Machine-learning estimates, not calculations

| Formula | Space group | Case | Method | Remark | Result |
|---|---|---|---|---|---|
| m-hafnium oxide | - | Be–Zr complex (Be_Hf–Zr_Hf) | estimated HSE06 | shallow levels aren't counted | ε(+/2+) − E_v 0.17 eV |
| alpha-quartz silica | P3₂21 | Ba–H complex (Ba_Si–Hᵢ) | surrogate HSE06 | shallow levels aren't counted | ε(3-/-) − E_v 7.54 eV |